Surrogate-model predictions

## diamond-cubic germanium (Fd-3m), Bi–C defect pair (Bi_Ge–C_i)
ML-estimated HSE06 results
remark: shallow levels aren't counted
transition level below conduction band (0/-1): 0.12 eV

## h-BN (P63/mmc), vacancy of B next to interstitial Fe
surrogate HSE06 results
remark: shallow levels aren't counted
transition level below conduction band (0/-1): 3.22 eV

## silicon-I, F–Si defect pair (F_i–Si_i)
surrogate HSE06 results
binding energy (positive if they attract) (F_i(+1) + Si_i(0) → F_i–Si_i(+1)): 1.98 eV

## m-hafnium oxide, As–Na defect pair (As_O–Na_i)
ML-estimated HSE06 results
binding energy (positive if they attract) (As_O(-1) + Na_i(-1) → As_O–Na_i(-2)): 0.42 eV

## rock salt magnesium oxide, Ti–Li defect pair (Ti_Mg–Li_i)
surrogate HSE06 results
remark: shallow levels aren't counted
transition level above valence band (+1/0): 6.31 eV

## ZnSe (F-43m), Ni migration by the interstitial mechanism, zinc-blende, charge +2
surrogate HSE06 results
migration barrier: 0.56 eV

## fluorite calcium fluoride, Mo–Cu defect pair (Mo_Ca–Cu_i)
ML-predicted HSE06 results
binding energy (positive if they attract) (between neutral defects): 1.51 eV

## wurtzite zinc oxide, F–Cr defect pair (F_O–Cr_i)
estimated HSE06 results
remark: shallow levels aren't counted
transition level above valence band (+3/+2): 0.92 eV

## α-alumina (R-3c), Cl–Se defect pair (Cl_O–Se_O)
ML-predicted HSE06 results
remark: shallow levels aren't counted
transition level above valence band (+3/+2): 1.08 eV

## CdTe (F-43m), Hf migration by the interstitial mechanism, zinc-blende, charge +2
ML-r2SCAN results
migration barrier: 1.21 eV

## bixbyite yttrium oxide (Ia-3), Y-vacancy-assisted migration of Y-site P, singly negative
ML-r2SCAN results
migration barrier: 3.12 eV

## 4H-silicon carbide (P6_3mc), Si-vacancy-assisted migration of Si-site Ni, doubly positive
estimated HSE06 results
migration barrier: 5.42 eV

## ZrO2 (P42/nmc), Ni migration by the vacancy mechanism, tetragonal, on Zr's site, paired with a vacancy of Zr, charge -2
ML-estimated r2SCAN results
migration barrier: 3.19 eV

## HZO (HfZrO4) (Pc), P–P defect pair (P_Hf–P_Hf), chemically ordered alloy
ML-estimated HSE06 results
remark: shallow levels aren't counted
transition level above valence band (-2/-4): 5.1 eV

## ZB indium phosphide, Mg–Y defect pair (Mg_In–Y_In)
ML-HSE06 results
binding energy (positive if they attract) (Mg_In(-1) + Y_In(0) → Mg_In–Y_In(-1)): 0 eV

## low quartz (silica), Ba–Zr defect pair (Ba_Si–Zr_Si)
surrogate HSE06 results
binding energy (positive if they attract) (Ba_Si(-2) + Zr_Si(0) → Ba_Si–Zr_Si(-2)): 0.23 eV

## cuprous oxide (Cu2O) (Pn-3m), C–F defect pair (C_Cu–F_i)
estimated HSE06 results
remark: shallow levels aren't counted
transition level above valence band (+1/0): 0.05 eV

## w-aluminum nitride, As–W defect pair (As_N–W_Al)
surrogate HSE06 results
binding energy (positive if they attract) (between neutral defects): 0.95 eV

## bixbyite indium oxide, Zr–N defect pair (Zr_In–N_i)
ML-estimated HSE06 results
binding energy (positive if they attract) (Zr_In(+1) + N_i(0) → Zr_In–N_i(+1)): 0.41 eV

## 2H-MoS2 (P63/mmc), Y on Mo's site next to Zn on Mo's site
ML-HSE06 results
remark: shallow levels aren't counted
transition level above valence band (0/-1): 0.07 eV

## monoclinic gallium oxide, Cd–Zr defect pair (Cd_Ga–Zr_Ga)
estimated HSE06 results
binding energy (positive if they attract) (between neutral defects): 3.8 eV

## α-tin monoxide (P4/nmm), C–K defect pair (C_O–K_Sn)
surrogate HSE06 results
binding energy (positive if they attract) (C_O(+4) + K_Sn(-1) + h⁺ → C_O–K_Sn(+4)): 2.02 eV

## wurtzite gallium nitride, nitrogen divacancy (v_N–v_N)
ML-predicted HSE06 results
binding energy (positive if they attract) (v_N(0) + v_N(0) → v_N–v_N(0)): 1.07 eV

## beta-silicon nitride, Be–C defect pair (Be_Si–C_Si)
ML-HSE06 results
binding energy (positive if they attract) (Be_Si(-1) + C_Si(0) → Be_Si–C_Si(-1)): 0.92 eV